Approximate values: calculated results with some random noise added.

The predicted lowest energy found relative to the nearest-neighbour configuration for defects 4.28 Å apart in charge state 0 for the hafnium-nitrogen pair (HfIn–NO) in c-diindium trioxide, using approximate DFT (r2SCAN), is -0.02 eV.
What does approximate DFT (r2SCAN) give for the lowest energy found relative to the nearest-neighbour configuration for defects 3.85 Å apart in charge state +1 of the aluminum-tellurium pair (AlSi–TeSi) in elemental silicon (Si)? 0.7 eV.
In approximate DFT (r2SCAN), the lowest energy found relative to the nearest-neighbour configuration for defects 4.64 Å apart in charge state 0 associated with the carbon-vacancy pair (CO–VO) in bixbyite diindium trioxide is about 1.61 eV.
With the approximate DFT (r2SCAN) functional, the lowest energy found relative to the nearest-neighbour configuration for defects 4.03 Å apart in charge state +3 for the silicon-vacancy pair (SiIn–VO) in bixbyite diindium trioxide works out to 1.11 eV.
This section concerns Ge on Zr's site next to Mg on Zr's site in monoclinic ZrO2 (P21/c), whose lowest energy found relative to the nearest-neighbour configuration for defects 4.56 Å apart in charge state -2 in approximate DFT (r2SCAN) is about 0.25 eV.
Our approximate DFT (r2SCAN) estimate of the lowest energy found relative to the nearest-neighbour configuration for defects 4.5 Å apart in charge state -4 for the beryllium-vacancy pair (BeGa–VGa) in gallium mononitride (GaN) (remark: Be_Ga–v_Ga(-4) may not be converged; Be_Ga–v_Ga can rearrange into a lower defect) is about -0.5 eV.
Within approximate DFT (r2SCAN), the lowest energy found relative to the nearest-neighbour configuration for defects 4.16 Å apart in charge state 0 for Ge on Al's site next to N on O's site in alpha-Al2O3 (R-3c) comes to 1.14 eV.
Within approximate DFT (r2SCAN), the lowest energy found relative to the nearest-neighbour configuration for defects 4.91 Å apart in charge state +2 for the titanium-vacancy pair (TiZr–VO) in monoclinic zirconium(IV) oxide (P2<sub>1</sub>/c, #14) comes to about 0.53 eV.
In the case of the nitrogen-nitrogen pair (NO–NO) in zircon-type ZrSiO<sub>4</sub>, the lowest energy found relative to the nearest-neighbour configuration for defects 3.38 Å apart in charge state -2 from approximate DFT (r2SCAN) is -0.03 eV.
Next is the silicon-silicon pair (SiGa–SiGa) in CuAu-type InGaAs<sub>2</sub> (ordered alloy) (remark: Si_Ga–Si_Ga(+2) can rearrange into a lower defect), where approximate DFT (r2SCAN) puts the lowest energy found relative to the nearest-neighbour configuration for defects 5.87 Å apart in charge state +2 at -0.2 eV.
Within the approximate DFT (r2SCAN) approximation, the lowest energy found relative to the nearest-neighbour configuration for defects 3.75 Å apart in charge state +1 for the aluminum-vacancy pair (AlZr–VO) in monoclinic zirconium(IV) oxide (P2<sub>1</sub>/c, #14) takes the value 1.06 eV.
Approximate DFT (r2SCAN) | the gallium-vacancy pair (GaIn–VO) in bixbyite diindium trioxide | lowest energy found relative to the nearest-neighbour configuration for defects 4.3 Å apart in charge state +2 | about 0.56 eV
For a system consisting of Ti on In's site next to a vacancy of O in bixbyite In2O3 (Ia-3), the approximate DFT (r2SCAN) lowest energy found relative to the nearest-neighbour configuration for defects 4.03 Å apart in charge state +3 is about 0.17 eV.
Turning to the aluminum-antimony pair (AlGe–SbGe) in germanium (Ge), the approximate DFT (r2SCAN) lowest energy found relative to the nearest-neighbour configuration for defects 4.71 Å apart in charge state 0 amounts to 0.11 eV.
The approximate DFT (r2SCAN) functional places the lowest energy found relative to the nearest-neighbour configuration for defects 4.93 Å apart in charge state 0 for Cl on Se's site next to P on Se's site in 2H-WSe2 (P63/mmc) at 0.47 eV.
As for the aluminum-titanium pair (AlHf–TiHf) in m-hafnium(IV) oxide, the lowest energy found relative to the nearest-neighbour configuration for defects 4.54 Å apart in charge state -1 with approximate DFT (r2SCAN) comes out at 0.2 eV.
Q: What is the approximate DFT (r2SCAN) lowest energy found relative to the nearest-neighbour configuration for defects 4.56 Å apart in charge state -1 for the gallium-titanium pair (GaZr–TiZr) in monoclinic zirconium(IV) oxide? A: 0.07 eV.
Note on the aluminum-phosphorus pair (AlSi–PSi) in 3C-carborundum (F-43m, #216): lowest energy found relative to the nearest-neighbour configuration for defects 4.36 Å apart in charge state 0 with approximate DFT (r2SCAN) is -0.04 eV.
